A fitted model's guesses for materials that may not exist (not calculations):

Q: What does ML-r²SCAN+rVV10 give for C7H18N2 (Cmc21)?
A: The modulus of rigidity (G) is 4.79 GPa.

Q: What does ML-r2SCAN give for monoclinic GaLaGe2O7 (C2/m)?
A: The modulus of rigidity (G) is 53 GPa.

Q: What does ML-r2SCAN give for monoclinic manganese cobalt terbium phosphide Mn4Co8Tb3P (Cm)?
A: The modulus of rigidity (G) is 53 GPa.

Task: estimate the ML-r2SCAN result for monoclinic cobalt gallium germanide Co2GaGe (P21).
Answer: modulus of rigidity (G) 87 GPa

Task: estimate the ML-r2SCAN result for cubic intermetallic ZrZn (Pm-3m).
Answer: modulus of rigidity (G) 51 GPa

Q: What does ML-r2SCAN give for Mg4TeSe3 (Pmn21)?
A: The modulus of rigidity (G) is 16.1 GPa.

Q: What does ML-r²SCAN+rVV10 give for monoclinic chromium tin sulfide CrSnS3 (P21/m)?
A: The modulus of rigidity (G) is 25.6 GPa.

Task: estimate the ML-r2SCAN result for tetragonal intermetallic WTi5 (P4/mmm).
Answer: modulus of rigidity (G) 45.1 GPa